Estimated by a model fitted to DFT

estimated r2SCAN+rVV10 predicts that tetragonal CuAlTe<sub>2</sub>(001) grown on orthorhombic Zn<sub>2</sub>SnO<sub>4</sub>(001) [spinel (100)] has a work of separation of 0.89 J m⁻².

estimated r2SCAN+rVV10 gives hexagonal PdTe(10-10) grown on cubic HoN(100) (remark: this method failed a lab check: work of separation) a work of separation of 0.78 J m⁻².

estimated r2SCAN+rVV10 gives hexagonal Hf<sub>5</sub>Ge<sub>3</sub>(10-10) grown on cubic Ta(100) a work of separation of 4.35 J m⁻².

estimated r2SCAN+rVV10 gives hexagonal Cr<sub>2</sub>AlC(0001) grown on cubic Nb<sub>3</sub>Pt(100) a work of separation of 5 J m⁻².

estimated r2SCAN+rVV10 predicts that rhombohedral Y<sub>2</sub>C(0001) grown on orthorhombic Cu<sub>2</sub>CdSiS<sub>4</sub>(010) (remark: this method failed a lab check: work of separation) has a work of separation of 1.94 J m⁻².

estimated r2SCAN+rVV10 gives tetragonal V<sub>3</sub>B<sub>2</sub>(100) grown on cubic GeTe(100) (remark: this method failed a lab check: work of separation) a work of separation of 3.53 J m⁻².

estimated r2SCAN+rVV10 gives cubic YMg(110) grown on orthorhombic BaB<sub>2</sub>Se<sub>6</sub>(001) (remark: this method failed a lab check: work of separation) a work of separation of 2.48 J m⁻².

estimated r2SCAN+rVV10 predicts that orthorhombic Ag<sub>2</sub>O<sub>3</sub>(110) grown on rhombohedral Sb<sub>2</sub>Te<sub>3</sub>(0001) has a work of separation of 1.37 J m⁻².

estimated r2SCAN+rVV10 predicts that cubic Fe(110) grown on hexagonal LaSeF(10-10) (remark: this method failed a lab check: work of separation) has a work of separation of 0.62 J m⁻².

estimated r2SCAN+rVV10 gives P-3m1 Sc2C(0001) on Fm-3m Al(111) a work of separation of 2.67 J m⁻².

estimated r2SCAN+rVV10 predicts that cubic CuAu<sub>3</sub>(100) grown on tetragonal Sr<sub>2</sub>TiO<sub>4</sub>(001) (remark: this method failed a lab check: work of separation) has a work of separation of 1.02 J m⁻².

estimated r2SCAN+rVV10 gives Pbam Ti9Se2(010) on Fd-3m PrPt2(100) a work of separation of 2.78 J m⁻².